Machine-learning estimates for materials that may not exist (not simulated directly).

ML-r2SCAN+U run on Bi2CuF12 (P-1, triclinic) finished: modulus of rigidity = 16.1 GPa
ML-r2SCAN+rVV10 with HSE06 band edges run on half-Heusler NdPdBi(110)/rosiaite-type PbSb2O6(10-12) interface (remark: 4f levels left out) finished: valence-band edge of NdPdBi above that of PbSb2O6 = 2.93 eV
ML-r2SCAN+rVV10 run on LaBi3O4Br4 (Amm2) finished: hole mass = 1.65 m_0
ML-r2SCAN+rVV10 with HSE06 band edges run on SiO2(100) (P41212)/cubic Rb2PtCl6(110) interface, fit 3 finished: valence-band edge of SiO2 above that of Rb2PtCl6 = -1.22 eV
ML-r2SCAN+rVV10 with HSE06 band edges run on cubic MgS(100)/rhombohedral KSmS2(0001) interface (remark: 4f levels left out) finished: valence-band edge of MgS above that of KSmS2 = -3.12 eV
ML-r2SCAN run on CsLi3Nb4O8 (P-3m1, trigonal) finished: bulk modulus = 150 GPa
ML-r2SCAN run on bcc Nb, dilute Au impurity finished: solution energy relative to the elemental solute = -0.66 eV
ML-r2SCAN run on Pt (Fm-3m), dilute Ca solute finished: solution energy relative to the elemental solute = -2.30 eV
ML-r2SCAN run on Ir9HgSn8Bi2 (F-43m, cubic) finished: heat of formation = -0.11 eV atom⁻¹
ML-r2SCAN run on Mo2Ru5Si (Pbam) finished: Drude plasma energy ħΩ_p = 3.22 eV
ML-r2SCAN run on MnIr3 (Pm-3m), neutral Ir vacancy, Ir-rich finished: formation energy E_f = 2.02 eV
ML-r2SCAN+rVV10 with HSE06 band edges run on rhombohedral SrZrN2(10-14)/anosovite-type Ta3N5(001) interface finished: valence-band edge of SrZrN2 above that of Ta3N5 = 0.34 eV
an ML model of a dielectric-dependent hybrid + spin-orbit coupling run on interface of β-Al0.25In0.25Ga1.5O3 with β-Al0.75In0.5Ga0.75O3 on β-In0.25Ga1.75O3(001) (remark: this method failed a lab check) finished: conduction-band edge of β-Al0.75In0.5Ga0.75O3 above that of β-Al0.25In0.25Ga1.5O3 = 0.09 eV
ML-r2SCAN+rVV10 with HSE06 band edges run on F-43m BeS(110) on P4/nmm Ba2OTe(001), fit 2 finished: valence-band edge of BeS above that of Ba2OTe = -2.13 eV
an ML model of a dielectric-dependent hybrid + spin-orbit coupling run on interface of KNbO3 with K0.5Na0.5SbO3 on Ca0.5Pb0.5ZrO3(001) (remark: this method failed a lab check) finished: conduction-band edge of K0.5Na0.5SbO3 above that of KNbO3 = -1.34 eV
ML-r2SCAN+rVV10 with HSE06 band edges run on single-layer arsenene on an Ag(100) electrode (remark: this method failed a lab check) finished: electron Schottky barrier = 0.55 eV